Estimates, from a fitted model

# ML-estimated band gap E_g [eV]; ML-estimated atomic volume [Å³]; ML-estimated highest phonon frequency [cm⁻¹]; ML-estimated melting point [K]; ML-estimated bulk modulus [GPa]
Ga$_{0.4}$In$_{0.6}$P 1.8, 23.2, 364, 1320, 76
Ga1.7Sb0.3Se0.15 0.72, 22.7, 229, 614, 52
CuLuSe$_2$ 1.9, 22.6, 206, 1519, 61
Rb$_{2.4}$Cs$_{0.6}$Nb$_2$AsSe$_{11}$ 1.5, 29.7, 344, 915, 18
B$_2$N$_{13}$Si$_6$Y$_3$ 4.6, 11.10, 1274, 1982, 170
Fe2SiS3.95Pt0.05 (Pnma) 1.3, 18.52, 564, 1417, 67
ClOSi 6.0, 22.0, 1062, 545, 12
Mg2TaO3P 2.0, 13.20, 708, 1917, 120
As$_2$Se$_4$Zn 1.5, 24.8, 282, 741, 25
Br$_8$Hg$_2$K$_2$Pd 2.2, 31.0, 258, 600, 15
Ga$_2$Li$_3$S$_3$SbSe$_4$ 2.1, 22.9, 430, 949, 31
Mo$_{0.35}$W$_{0.65}$S$_{0.28}$Se$_{1.72}$ 1.7, 20.1, 397, 1475, 50
Nd2Sn2S2O5 (I4/mmm) 2.7, 16.55, 603, 1787, 120
As$_4$H$_{18}$Mn$_3$Na$_4$O$_{24}$ 3.8, 10.30, 2554, 744, 45
Ag2SnCdO4 (Pc) 1.8, 14.88, 634, 1207, 100
F$_2$RbTe$_8$Ti 0.71, 30.1, 324, 812, 22
FeHf$_3$Ho$_6$S$_{16}$ 1.2, 20.5, 380, 1805, 80
EuRhS$_3$ (Pnma, #62) 0.8, 18.82, 356, 1480, 90
B$_2$CsLaO$_5$ 5.8, 15.24, 1450, 1420, 51
Ag$_2$O$_7$Te$_2$ 1.8, 13.31, 737, 946, 90
BeV2H4O4 2.6, 7.73, 2469, 1173, 90
Na$_2$In$_{1.6}$Tb$_{0.4}$GeS$_6$ 3.0, 24.9, 427, 1052, 26
AgInS$_4$Si 2.9, 22.7, 531, 1162, 40
CuGa0.9Al0.1Se2 1.8, 21.7, 322, 1303, 69